Task: estimate the ML-r²SCAN with HSE06 band edges result for the Na(Ca) defect in Ca2Si (Pnma, No. 62) (remark: further charges may be stable).
Answer: transition level ε(-/0) measured from the VBM 0.00 eV

Task: estimate the ML-r²SCAN+rVV10 with HSE06 band edges result for the Li(Sr) defect in SrTe (Fm-3m, No. 225) (remark: further charges may be stable).
Answer: transition level ε(-/0) measured from the VBM 0.25 eV

Q: What does ML-HSE06 hybrid DFT give for the Co(Mg) defect in Mg2BeP2 (P3m1, No. 156) (remark: further charges may be stable)?
A: The transition level ε(-/0) measured from the VBM is 1.11 eV.

Q: What does ML-r²SCAN with HSE06 band edges give for interstitial As in CdGeAs2 (I-42d) (remark: further charges may be stable)?
A: The transition level ε(-/0) measured from the VBM is 0.57 eV.